Crystal	Symmetry	Theory	Electron band mass [mₑ]
AuPa4KO14	P-1	ML-r2SCAN meta-GGA	6.8
C3H9NOGe	P21/c	ML-r2SCAN+rVV10	1.34